Estimates, from a fitted model

ML-estimated forbidden gap [electronvolts]:
CsTbGaV2H3S10 | 1.61
Ba0.2Ca0.8F2 | 10.89
Sr4Sc2S7 | 2.63
Mg2In2Se5 | 2.11
In2WO6 | 3.44
Mg3Sb1.56Bi0.44 | 0.40
BeCu2SnTe4 | 0.85
Bi2HgSe4 | 0.60